Estimates, from a fitted model

Columns: ML-estimated heat of formation [eV/atom]; ML-estimated Young modulus [GPa]
yttrium aluminum fluoride YAlF6 -4.16, 115
P63/mmc Ce3P -0.86, 69
rubidium sodium lanthanum fluoride Rb2NaLaF6 -3.57, 47.1
CaTaAs2 -0.99, 137
HgWO2Cl -1.46, 65
nickel sulfide NiS13 -0.09, 22.3
rhombohedral TlBrO (R-3m, #166) -0.76, 30.0
KClO2F2 -1.07, 16.5
Ba3Nb2Se2O14 -2.42, 80
monoclinic niobium hydride Nb8H7 (P21, #4) -0.22, 194
ordered K0.5Li0.5F -3.07, 59
Ag3SbSe4 -0.15, 31.0
Er-Mn compound Er3Mn -0.08, 69
Rb2Hg3Br2Cl3 -1.20, 18.0
SiH4 0.03, 7.5
Ge3Sc5 -0.96, 164